At the ML-r2SCAN+rVV10 level, a-Fe0.49Mo0.25O0.26 (ρ = 2.412 g/cm³) (remark: a learned potential made the glass) shows a Young's modulus of 160 GPa.

At the ML-r2SCAN level, a-W0.45B0.55 (remark: a learned potential made the glass) shows a formation energy of 0.02 eV/atom.

According to ML-r2SCAN+rVV10, the rhombohedral GeSb2Te4(0001)/hexagonal MoC(11-20) interface (remark: this method failed a lab check) has a work of separation of 1.51 J/m².

At the ML-r2SCAN level, Hf2InC (#194) shows a mean linear thermal expansion at 300 K of 6.9 ppm/K.

At the ML-DD-RSH-CAM level, magnesium replacing silicon in Al2SiS (#122) (remark: further charges may be stable) shows a transition level above valence band (0/-1) of 1.10 eV.

At the ML-HSE06 with spin–orbit coupling level, the junction between Ga0.375In0.625P and AlP (substrate: GaAs(110)) (remark: this method failed a lab check) shows an electron barrier from the first layer into the second of -0.22 eV.

According to ML-r2SCAN with HSE06 band edges, carbon replacing nitrogen in YZn3N3 (#194) (remark: further charges may be stable) has a transition level above valence band (0/-1) of 0.39 eV.

According to ML-r2SCAN, Ti2Co3Sn2B (P-62m) has a bulk modulus of 155 GPa.

According to ML-r2SCAN, the (100) surface of K2ZrO2(O2) (C2/c) has an ionization energy of 3.70 eV.

At the ML-r2SCAN level, Ga8SbAs7 (#216) shows a mean electron mass of 0.054 m_e.

At the ML-r2SCAN+rVV10 with HSE06 band edges level, single-layer MoSi2N4 in contact with As(0001) (remark: this method failed a lab check) shows an electron barrier of 0.87 eV.

At the ML-r2SCAN and r2SCAN+rVV10 level, Rb2Li3NbTe4S (#215) shows a static permittivity of 6.6.

At the ML-r2SCAN level, CuCd3Sn2Te8 (#191) (remark: without LO-TO splitting) shows a top optical phonon of 183 cm-1.

According to ML-r2SCAN, the (10-11) surface of Y2Mo3Ge (#166) has a work function of 2.80 eV.

At the ML-r2SCAN+rVV10 level, a-Bi0.61Si0.31Al0.08O1.655 (remark: a learned potential made the glass) shows a Young's modulus of 55 GPa.

At the ML-HSE06 level, Ag2SrTaNb5Cl18 (#1) shows a predicted band gap of 1.39 eV.

According to ML-HSE06 with spin–orbit coupling, the junction between Ga0.3125In0.6875As and Hg0.5625Zn0.4375S0.8125Te0.1875 (substrate: InP(001)) (remark: this method failed a lab check) has an electron barrier from the first layer into the second of -0.09 eV.

At the ML-r2SCAN level, CdBeS2 (#122) shows a static permittivity of 8.8.

According to ML-r2SCAN, the (100) surface of LaCu4S4 (I4/m) has a surface energy of 0.56 J/m2.

At the ML-r2SCAN+U and HSE06 level, Ni2MoO4 (#227) shows a static permittivity of 10.6.

According to ML-r2SCAN+rVV10, a two-layer ZrPtSe4 slab (remark: this method failed a lab check) has a work of separation of 0.321 J/m².

At the ML-r2SCAN level, the (100) surface of SnF4 (#14) (from the bulk band edges) shows an ionization energy of 11.20 eV.

At the ML-r2SCAN level, Hf3Fe14SiC (#160) shows a bulk modulus of 162 GPa.

At the ML-r2SCAN+rVV10 level, Ra6SeS5 (#12) (for T = 300 K) shows an isotopically pure lattice thermal conductivity of 3.5 W/(m K).